ML estimates (not calculations):

[ML-r²SCAN] Ac₂GaN₃ [C2/c] (remark: without LO-TO splitting): ω_max(Γ) = 724 cm⁻¹
[ML-HSE] BeNaO₄V [I4̄]: predicted energy gap = 5.3 eV
[ML-r²SCAN] FeHf₄S₁₆Sb₆ [P2/m], at 300 K: isotopically pure lattice thermal conductivity = 1.6 W/m·K
[ML-r²SCAN, quasi-harmonic to first order] N₃PuRa₂ [Cmcm]: mean linear thermal expansion coefficient at 300 K from r2SCAN = 13 ×10⁻⁶ K⁻¹
[ML-r²SCAN+rVV10 with HSE06 band edges] CuAu(101) on HfO2(210) (polar orthorhombic hafnia structure): Φ_Bn = 3.0 eV
[ML-r²SCAN] Au₂IrSr₈ [C2/m]: modulus of rigidity (G) = 9 GPa
[ML-HSE] As₇K₂LiSi₄Te₅ [P2₁/c]: predicted energy gap = 1.9 eV
[ML-r²SCAN] ZrTi3N2 [P-3m1], (0001) surface: E_vac − E_F = 4.5 eV
[ML-r²SCAN] Ni₃P₃RbTi [Pnma]: predicted energy gap = 0.0 eV
[ML-r²SCAN+rVV10] cubic Ca(110)/cubic MgSe(100) stack (remark: this method failed a lab check): work of separation = 0.8 J m-2
[ML-r²SCAN] As₂LaZn [Cmcm], (110) surface plane: E_vac − E_F = 3.4 eV
[ML-r²SCAN] Ge₅Ir₁₂ [Ccce]: modulus of rigidity (G) = 96 GPa